cubic HfTaTc$_2$ [Fm-3m, cubic] / ML-r²SCAN / shear modulus μ 108 GPa
amorphous (HfO$_2$)$_{0.561}$(Al$_2$O$_3$)$_{0.17}$(TiO$_2$)$_{0.269}$ / ML-r2SCAN with HSE06's shift (remark: a learned potential made the glass; this method failed a lab check) / estimated optical gap E$_{opt}$ from Tauc extrapolation 4.31 eV
orthorhombic PtF$_4$(110) contacted by orthorhombic TiGe$_2$(010) / ML-r2SCAN+rVV10 with HSE06 band edges (remark: this method failed a lab check) / n-type Schottky barrier 1.22 eV
amorphous (HfO$_2$)$_{0.465}$(ZrO$_2$)$_{0.372}$(Y$_2$O$_3$)$_{0.163}$ / ML-r2SCAN+rVV10 (remark: a learned potential made the glass) / elastic modulus (E) 136 GPa
tetragonal DyBiTe [P4/nmm, tetragonal] / ML-HSE06 (remark: 4f levels left out) / estimated band-gap energy 0.00 eV
orthorhombic SeIr [Pmma, orthorhombic] / ML-r²SCAN / intrinsic resistivity at 300 K 32.3 μΩ·cm
In0.1875Al0.8125As/In0.1875Ga0.8125As0.875P0.125 on GaP(110) / ML-HSE06 + SOC (remark: this method failed a lab check) / conduction band discontinuity ΔE$_c$ (positive if higher in the second layer) 0.27 eV
Ti4HN3 [P2/c] / ML-PBEsol / intrinsic resistivity at 300 K 35.8 μΩ·cm